monoclinic AuRb4HCl2 (P2/m)
functional: ML-r²SCAN+rVV10
bulk modulus: 15.3 GPa

amorphous Si94Hf6 oxynitride with 66% N
functional: ML-r²SCAN with HSE06's shift
remark: a learned potential made the glass; this method failed a lab check
predicted Tauc gap: 4.21 eV

SbS2F (P-1)
functional: ML-r2SCAN meta-GGA
hole mass: 1.37 m_e

CaSc2Zr3N6 (C2/m), (112) surface
functional: ML-r2SCAN meta-GGA
work function: 1.93 eV

orthorhombic NbAg3Se2S2 (Cmm2), substitutional vanadium impurity at the Nb site
functional: ML-r²SCAN+rVV10 with HSE06 band edges
remark: further charges may be stable
transition level above valence band (0/-1): 1.56 eV

SrGa2Sn2O8 (C2/c)
functional: ML-r2SCAN meta-GGA
remark: without LO-TO splitting
highest zone-center phonon: 785 cm-1

MAX-phase Zr2InN(0001) on a cubic InSb(110) substrate
functional: ML-r²SCAN+rVV10
remark: this method failed a lab check
work of separation: 2.53 J/m²

rhombohedral Al3O3N (R-3m), Mg_Al
functional: ML-HSE06 hybrid DFT
remark: further charges may be stable
transition level above valence band (0/-1): 0.71 eV

cubic Zn2Ca6N (Fm-3m)
functional: ML-r2SCAN meta-GGA
predicted band gap: 0.00 eV

tetragonal InNaSiS4 (I-4), at 300 kelvin
functional: ML-r2SCAN meta-GGA
isotopically pure lattice thermal conductivity: 1.48 W/(m K)

triclinic OsLaSr2O6 (P1)
functional: ML-HSE06 hybrid DFT
predicted band gap: 2.39 eV

monoclinic Mo2ScRbO8 (P2/c)
functional: ML-r2SCAN meta-GGA
shear modulus: 23.2 GPa

(1 0 0) tetragonal Zr3ReN4 surface (I4/mmm)
functional: ML-r²SCAN+rVV10
surface energy: 1.69 J/m2

amorphous Ge39Ga7S33Te21
functional: ML-r²SCAN+D3
remark: a learned potential made the glass
formation energy: -0.17 eV/atom

trigonal PtNa2Se2 (P312)
functional: ML-r²SCAN and HSE06
electronic permittivity: 6.21

rhombohedral In2Fe3S2 (R-3m), pair of In_Fe and Fe_In antisite defects, charge: 0
functional: ML-r2SCAN meta-GGA
energy to exchange two nearby atoms: 2.23 eV